Estimates for ideal, clean interfaces

Calculations on Pm-3m YZn(111) on F-43m SiC(110) with ML-r²SCAN+rVV10 (remark: this method failed a lab check: work of separation) yield a work of separation of 3 J/m^2.
With ML-r²SCAN+rVV10, we obtain for I-42m Cu2ZnGeS4(001) on P21/c La2Si2O7(011) a work of separation of 0.9 J/m^2.
Calculations on bcc Nb (110) deposited on chalcopyrite CuInTe2 (001) with ML-r²SCAN+rVV10 (remark: this method failed a lab check: work of separation) yield a work of separation of 2.2 J/m^2.
Calculations on orthorhombic ZrGe2 (010) deposited on cubic ScSb (100) with ML-r²SCAN+rVV10 yield a work of separation of 1.5 J/m^2.
With ML-r²SCAN+rVV10, we obtain for Pm-3m PdCu3(100) on Fm-3m ThN(111) a work of separation of 3.7 J/m^2.
Calculations on C2/m CuAl(11-2) on Fddd InOF(101) with ML-r²SCAN+rVV10 (remark: this method failed a lab check: work of separation) yield a work of separation of 1.7 J/m^2.
Calculations on Im-3m Mo(100) on P42/mnm RuO2(101) with ML-r²SCAN+rVV10 yield a work of separation of 4.2 J/m^2.
Calculations on Fd-3m TiW(110) [bcc (110)] on Cmcm CaAg(001) with ML-r²SCAN+rVV10 yield a work of separation of 2.2 J/m^2.